Calculated results with some random noise added

approximate DFT-HSE06 run on alpha-quartz germania (P3121), F-N pair (FO–NO) (remark: F_O–N_O(+1) has rearranged away from the named sites) finished: binding energy Eb (> 0 is attractive) for F(O)⁺ + N(O)⁰ -> (F(O)–N(O))⁺ = 0.58 eV
approximate DFT-HSE06 run on diamond-cubic germanium (Fd-3m), V(Ge)-mediated In(Ge) diffusion, charge state -1 (remark: At the lowest form or the saddle a carrier is only weakly bound, and spreads over much of the supercell) finished: three-dimensional migration energy = 1.6 eV
approximate DFT-HSE06 run on B4 zinc(II) oxide, Ag-N pair (AgZn–NO) finished: (2+/3+) level relative to the valence band maximum = 0.32 eV
approximate DFT-HSE06 run on w-aluminum nitride, Zr-Zr pair (ZrAl–ZrAl) finished: binding energy Eb (> 0 is attractive) for Zr(Al)⁰ + Zr(Al)⁰ -> (Zr(Al)–Zr(Al))⁰ = 0.79 eV